Neural-network predictions (not simulated directly).

* triclinic ZnAlSiO$_{5}$ (space group P$\bar{1}$, triclinic): ML-r2SCAN+U effective mass of holes 6.2 m₀
* cubic ZrNiF$_{6}$ (space group Fm$\bar{3}$m, cubic): ML-r2SCAN+U effective mass of holes 15.7 m₀
* triclinic Rb$_{4}$Al$_{2}$Te$_{5}$ (space group P$\bar{1}$, triclinic): ML-r2SCAN+rVV10 effective mass of holes 3.9 m₀
* orthorhombic CdZnAl$_{2}$GeTe$_{3}$ (space group Pmm2, orthorhombic): ML-HSE06 with spin-orbit coupling where it matters, averaged at 300 K, over all directions ⟨m$_{h}$*⟩ (HSE06) 0.37 m₀
* Si12H10N4O3 (space group R3): ML-r2SCAN+rVV10 effective mass of holes 2.04 m₀
* monoclinic Mg$_{5}$Be$_{6}$Zn$_{4}$H$_{30}$ (space group C2, monoclinic): ML-DFT (r2SCAN) effective mass of holes 1.82 m₀
* rhombohedral oxonium nitrate (space group R3, rhombohedral): ML-r2SCAN+rVV10 effective mass of holes 20.0 m₀
* monoclinic Na$_{2}$K$_{3}$TlF$_{6}$ (space group C2/m, monoclinic): ML-DFT (r2SCAN) effective mass of holes 3.9 m₀
* trigonal dimolybdenum pentasulfide (space group P3m1, trigonal): ML-r2SCAN+rVV10 effective mass of holes 1.28 m₀
* triclinic BeSc$_{6}$Br$_{10}$ (space group P$\bar{1}$, triclinic): ML-r2SCAN+rVV10 effective mass of holes 4.0 m₀
* rhombohedral NRh$_{3}$O$_{7}$ (space group R3c, rhombohedral): ML-r2SCAN+U effective mass of holes 3.5 m₀
* alpha-trizinc divanadate: ML-DFT (r2SCAN) effective mass of holes 2.05 m₀
* triclinic RbNaTcCl$_{6}$ (space group P$\bar{1}$, triclinic): ML-r2SCAN+rVV10 effective mass of holes 10.3 m₀
* orthorhombic LaMg$_{6}$Sc$_{2}$V$_{3}$N$_{12}$ (space group Pmn2$_{1}$, orthorhombic): ML-DFT (r2SCAN) effective mass of holes 2.69 m₀
* monoclinic ordered Ba$_{0.5}$Ca$_{0.5}$CdS$_{2}$ (space group P2$_{1}$, monoclinic): ML-DFT (r2SCAN) effective mass of holes 1.23 m₀
* monoclinic ZnGa$_{4}$As$_{4}$S (space group Cm, monoclinic): ML-r2SCAN+rVV10 effective mass of holes 0.40 m₀
* tetragonal lithium orthoantimonate (space group I4/mmm, tetragonal): ML-DFT (r2SCAN) effective mass of holes 2.00 m₀
* monoclinic Sr$_{2}$YBiS$_{6}$ (space group C2/m, monoclinic): ML-DFT (r2SCAN) effective mass of holes 1.20 m₀
* tetragonal LaAcO$_{2}$Se (space group I4mm, tetragonal): ML-DFT (r2SCAN) effective mass of holes 0.98 m₀
* SbCl2OF (space group P-1): ML-HSE06 with spin-orbit coupling where it matters, averaged at 300 K, over all directions ⟨m$_{h}$*⟩ (HSE06) 6.5 m₀
* tetragonal MnTiO$_{4}$ (space group I4$_{1}$md, tetragonal): ML-r2SCAN+U effective mass of holes 1.77 m₀
* tetragonal Ba$_{2}$GeS$_{2}$F$_{2}$ (space group P$\bar{4}$m2, tetragonal): ML-r2SCAN+rVV10 effective mass of holes 1.07 m₀
* C9H14BrCl3 (space group P-1): ML-r2SCAN+rVV10 effective mass of holes 8.2 m₀
* triclinic C$_{8}$H$_{9}$NO$_{4}$Cr (space group P$\bar{1}$, triclinic): ML-r2SCAN+rVV10 effective mass of holes 25.4 m₀